Learned estimates of DFT results for materials that may not exist.

amorphous Nb65Hf35 oxide; ML-r2SCAN with HSE06's shift (remark: a learned potential made the glass; this method failed a lab check); estimated Tauc gap 4.26 eV